Values estimated by a neural network (not simulated directly)

ML-r2SCAN+rVV10 with HSE06 band edges gives rhombohedral B6As (10-11) on orthorhombic LaGaO3 (100) a valence offset (film less substrate) of 2.36 eV.

ML-r2SCAN+rVV10 predicts that amorphous Ga59As13Se28 (remark: a learned potential made the glass) has a formation energy of -0.28 eV/atom.

ML-r2SCAN+rVV10 predicts that amorphous Si0.71Al0.29O0.76N0.73 (remark: a learned potential made the glass) has a density of 2.87 g/cm³.

ML-DFT (r2SCAN) gives the a-SiO2/mercury oxide/a-HfO2 heterostructure with an interlayer cation sheet density of 10.9×10¹⁴ cm⁻² (remark: a learned potential made the glass; this method failed a lab check; the HfO2 is largely crystalline) a threshold shift of -0.661 V.

ML-r2SCAN+rVV10 gives the (20-1) surface plane of AgAsCu2O4 (space group Cc) an ionization energy of 5.29 eV.

ML-r2SCAN+rVV10 gives the tantalum selenide Ta2Se5 (space group C2/m) an estimated band gap of 0.00 eV.

ML-r2SCAN+rVV10 gives the (011) surface plane of holmium gallium telluride HoGaTe2 (space group P21/m) (remark: 4f levels left out) an ionization energy of 4.87 eV.

ML-DFT (r2SCAN) gives amorphous Si0.83Sc0.12Al0.05O1.08N0.556 (remark: a learned potential made the glass) a formation energy of -2.29 eV/atom.